Surrogate-model predictions

| Compound | System | Theory | Remark | Trap level Et − Ev (0/-) [eV] |
|---|---|---|---|---|
| monoclinic hafnia | F_i-Si_O pair | surrogate HSE06 | shallow levels aren't counted | 3.27 |